Machine-learning estimates for known or invented materials.

Calculations on ScAl2GeB7O17 (R3m) with ML-HSE06, on the structure from r²SCAN yield a HSE06 electronic dielectric constant of 2.91.
With ML-r2SCAN meta-GGA, we obtain for RbTlSe2 (R-3m) an electronic dielectric permittivity ε_el (r2SCAN meta-GGA) of 7.52.